These calculated values have been blurred a little, so none is exact.

In the case of Pca21 Bi2MoO6(110) on I4/mcm KN3(112), the VBO (Bi2MoO6 − KN3) from approximate r²SCAN+rVV10 with HSE06 band edges is -1.35 eV.
Property: transition level ε(+/0) measured down from the CBM; system: a Ca vacancy defect (Vac_Ca) in CaF2 (Fm-3m, No. 225) (remark: the host may rearrange around v_Ca(+1); a lower state of v_Ca(+1) may be missing; the host may rearrange around v_Ca(0)); approximate DFT-HSE06 value: 8.69 eV.
The table lists the approximate DFT-HSE06 pair binding energy for Fermi level in the middle of the gap (positive means attraction) for Ti substituting for Al complexed with Y substituting for Al (Ti_Al–Y_Al) in 2H-AlN as 0.01 eV.
If approximate DFT-r2SCAN is used for the In0.25Ga0.75As/GaAs(001) interface, the resulting CBO (In0.25Ga0.75As − GaAs) is about -0.3 eV.
Our approximate DFT-HSE06 estimate of the max. ETS over solute jumps for the N–vacancy pair moving on the Si sublattice in SiC (P63mc, No. 186, 4H, 2- charge state, unpaired electrons: 1) is 4.4 eV.
If you need the E(solute at interface) − E(solute in bulk GaN) for Se in place of N at the interface of In0.25Ga0.75N on GaN(0001) (0.95×10¹⁴ per cm²), approximate DFT-r2SCAN gives about -0.85 eV.
Entry for F substituting for O complexed with Mg substituting for Hf (F_O–Mg_Hf) in HfZrO4 (Pc, No. 7, an ordered alloy) (remark: the host may rearrange around F_O–Mg_Hf(+1); the host may rearrange around Mg_Hf(+1); a lower state of Mg_Hf(+1) may be missing): approximate DFT-HSE06 pair binding energy for Fermi level at the host's own trapped hole's level (positive means attraction) = about 0.99 eV.
